Values estimated by a neural network for possibly hypothetical materials:

[ML-r²SCAN+U+rVV10] NiMoO4 in Cmcm, (221) surface: surface energy γ = 0.82 J m-2
[ML-DFT-r2SCAN] orthorhombic SrSnSe (121) surface in No. 74: surface energy γ = 0.36 J m-2